# Surrogate-model predictions for real and hypothetical materials (not first-principles results)

[ML-r²SCAN] Ca9La3Al2WN13 in #14: cohesive energy = 5.17 eV/atom
[ML-r²SCAN] Zn2OTe in I-42d: electron polaron binding = 15 meV